Compound  Theory  Remark  Effective metal work function [eV]
FeRe on amorphous HfO2  ML-DFT (r2SCAN)  a learned potential made the glass; this method failed a lab check  4.21
Y₃Al on a-HfO₂, interfacial oxygen 7 nm⁻²  ML-DFT (r2SCAN)  a learned potential made the glass; this method failed a lab check  3.29
crystalline Fe on a-HfO₂  ML-DFT (r2SCAN)  a learned potential made the glass; this method failed a lab check  4.32
PtY on a-ZrO₂, interfacial oxygen 4.5 nm⁻²  ML-DFT (r2SCAN)  a learned potential made the glass; this method failed a lab check  3.69
Os₃Lu on a-ZrO₂  ML-DFT (r2SCAN)  a learned potential made the glass; this method failed a lab check  3.85
crystalline Nb₃MoN₄ on a-HfO₂, interfacial oxygen 4.5 nm⁻²  ML-DFT (r2SCAN)  a learned potential made the glass; this method failed a lab check  4.84
La on a-Al₂O₃, interfacial oxygen 7 nm⁻²  ML-DFT (r2SCAN)  a learned potential made the glass; this method failed a lab check  3.21
crystalline Mo₃Be on a-Al₂O₃, interfacial oxygen 7 nm⁻²  ML-DFT (r2SCAN)  a learned potential made the glass; this method failed a lab check  4.84
crystalline Ru₃W on a-HfO₂, interfacial oxygen 2 nm⁻²  ML-DFT (r2SCAN)  a learned potential made the glass; this method failed a lab check  4.46
crystalline RhVC₂ on a-HfO₂  ML-DFT (r2SCAN)  a learned potential made the glass; this method failed a lab check  4.51
Sr₃Au on a-HfSiO₄, interfacial oxygen 7 nm⁻²  ML-DFT (r2SCAN)  a learned potential made the glass; this method failed a lab check  3.76
La3Os on amorphous HfO2  ML-DFT (r2SCAN)  a learned potential made the glass; this method failed a lab check  3.29
crystalline HfMoC2 on amorphous Al2O3  ML-DFT (r2SCAN)  a learned potential made the glass; this method failed a lab check  3.92
crystalline Zn₃W on a-HfO₂  ML-DFT (r2SCAN)  a learned potential made the glass; this method failed a lab check  3.97
ZrLu on a-ZrO₂  ML-DFT (r2SCAN)  a learned potential made the glass; this method failed a lab check  3.61
crystalline V₃ScN₄ on a-Al₂O₃, interfacial oxygen 4.5 nm⁻²  ML-DFT (r2SCAN)  a learned potential made the glass; this method failed a lab check  5.33
crystalline Ni₃Ir on a-Al₂O₃  ML-DFT (r2SCAN)  a learned potential made the glass; this method failed a lab check  4.99
Ru₃Ga on a-SiO₂  ML-DFT (r2SCAN)  a learned potential made the glass; this method failed a lab check  4.44
TiPb on a-HfO₂  ML-DFT (r2SCAN)  a learned potential made the glass; this method failed a lab check  3.76
Ti3V on amorphous ZrO2 with 4.5 O/nm² between them  ML-DFT (r2SCAN)  a learned potential made the glass; this method failed a lab check  3.66
Al₃La on a-ZrO₂  ML-DFT (r2SCAN)  a learned potential made the glass; this method failed a lab check  3.64
Pt₃V on a-ZrO₂  ML-DFT (r2SCAN)  a learned potential made the glass; this method failed a lab check  4.73
crystalline HfV on a-ZrO₂  ML-DFT (r2SCAN)  a learned potential made the glass; this method failed a lab check  3.60
crystalline Cr3Ta on amorphous HfO2 with 7 O/nm² between them  ML-DFT (r2SCAN)  a learned potential made the glass; this method failed a lab check  4.34